Rough figures, taken from calculations and perturbed at random

Q: What does approximate HSE06 give for one N atom in place of a host O atom and Mg on the Hf sublattice side by side in HfZrO4 (Pc) (an ordered alloy)?
A: The transition level above valence band (-1/-3) is 3.23 eV.